Estimated by a model fitted to DFT

Pm-3m HfRu(110) on P4/nmm BiOCl(001) by ML-predicted r2SCAN+rVV10 (remark: this method failed a lab check: work of separation) → work of separation W_sep 0.82 J m⁻²
LaRh₂(100) [Fd-3m]/Pr₂O₃(100) [Ia-3] interface by ML-predicted r2SCAN+rVV10 (remark: this method failed a lab check: work of separation) → work of separation W_sep 2 J m⁻²
YMg(100) [Pm-3m]/ZnO(11-20) [P6₃mc] interface by ML-predicted r2SCAN+rVV10 (remark: this method failed a lab check: work of separation) → work of separation W_sep 3.39 J m⁻²
Zn(0001)/TiC(001) stack by ML-predicted r2SCAN+rVV10 (remark: this method has passed no lab check, and failed one on pairs that react) → work of separation W_sep 1.79 J m⁻²
Mo₂C(101) [Pbcn]/ZnSiN₂(100) [Pna2₁] interface by ML-predicted r2SCAN+rVV10 (remark: this method failed a lab check: work of separation) → work of separation W_sep 2.58 J m⁻²
Ba(110)/CaCO₃(10−14) stack by ML-predicted r2SCAN+rVV10 (remark: this method failed a lab check: a work of adhesion's change between two substrates) → work of separation W_sep 0.54 J m⁻²
Li₂ZrF₆(10-10) [P-31m]/PtS(110) [P4₂/mmc] interface by ML-predicted r2SCAN+rVV10 → work of separation W_sep 0.29 J m⁻²
Zr(10-11) [P6₃/mmc]/GaAs(110) [F-43m] interface by ML-predicted r2SCAN+rVV10 (remark: this method failed a lab check: work of separation) → work of separation W_sep 2.64 J m⁻²
NiB(010) [Cmcm]/RuGa₂(111) [Fddd] interface by ML-predicted r2SCAN+rVV10 (remark: this method failed a lab check: work of separation) → work of separation W_sep 2.49 J m⁻²
Sb(0001)/TaB(101) stack by ML-predicted r2SCAN+rVV10 (remark: this method has passed no lab check, and failed one on pairs that react) → work of separation W_sep 1.55 J m⁻²
RuO₂(110) [P4₂/mnm]/WSi₂(001) [I4/mmm] interface by ML-predicted r2SCAN+rVV10 → work of separation W_sep 3.56 J m⁻²
Al(111) [Fm-3m]/RhF₃(0001) [R-3c] interface by ML-predicted r2SCAN+rVV10 (remark: this method failed a lab check: work of separation) → work of separation W_sep 4.69 J m⁻²
SrMoO₄(001) [I4₁/a]/AlInAs₂(001) [P-4m2] [zincblende (100)] interface by ML-predicted r2SCAN+rVV10 → work of separation W_sep 0.41 J m⁻²
Re(0001) [P6₃/mmc]/MnAs(10-10) [P6₃/mmc] interface by ML-predicted r2SCAN+rVV10 → work of separation W_sep 2.71 J m⁻²
P21/m NbSe3(001) on Pm-3m PdCu3(100) by ML-predicted r2SCAN+rVV10 → work of separation W_sep 1.7 J m⁻²
Sr(111)/ZrC(001) stack by ML-predicted r2SCAN+rVV10 (remark: this method has passed no lab check, and failed one on pairs that react) → work of separation W_sep 1.24 J m⁻²
Be(0001) on Hf-ended SrHfO3(010) (orthorhombic perovskite structure) by ML-predicted r2SCAN+rVV10 (remark: this method failed a lab check: a work of adhesion's change between two substrates) → work of separation W_sep 1.17 J m⁻²
I4/mmm TiAl3(101) on P-421c Pd4S(001) by ML-predicted r2SCAN+rVV10 → work of separation W_sep 4.87 J m⁻²
P4/mmm Sr2Nb5O9(001) on I41/amd BaCu2O2(001) by ML-predicted r2SCAN+rVV10 (remark: this method failed a lab check: work of separation) → work of separation W_sep 1.96 J m⁻²
MoO₃(100) [Pnma]/NaLuS₂(10-14) [R-3m] interface by ML-predicted r2SCAN+rVV10 → work of separation W_sep 0.69 J m⁻²
WN(10-10) [P-6m2]/Mg₃P₂(110) [Ia-3] interface by ML-predicted r2SCAN+rVV10 (remark: this method failed a lab check: work of separation) → work of separation W_sep 1.13 J m⁻²
P63/m Nb3Se4(10-10) on R-3m Ge4As2Te7(0001) by ML-predicted r2SCAN+rVV10 (remark: this method failed a lab check: work of separation) → work of separation W_sep 0.87 J m⁻²
Zr₃AlN(001) [Cmcm]/VB₂(10-11) [P6/mmm] interface by ML-predicted r2SCAN+rVV10 → work of separation W_sep 3.33 J m⁻²
Pa-3 PdSb2(110) on Fm-3m TaN(100) by ML-predicted r2SCAN+rVV10 → work of separation W_sep 1.7 J m⁻²